1. Sr2TiO4(001) (I4/mmm) on top of AlGa3N4(010) (Cm) [wurtzite (11-20)]: ML-r²SCAN+rVV10 with HSE06 band edges conduction band offset Ec(Sr2TiO4) − Ec(AlGa3N4) -1.68 eV
2. Ba8Pd3Pt9 [#225]: ML-DFT-r2SCAN longitudinal speed of sound 3.21 km s⁻¹
3. Ag5Au6Pd [#71]: ML-DFT-r2SCAN absorption cross section per particle volume (C_abs/V) for a small sphere immersed in water, 700 to 1350 nm 1.89 μm²/μm³
4. Li3Ce2ScSe3S3 [R3m]: ML-r²SCAN+rVV10 m*_DOS (electrons) 1.69 m0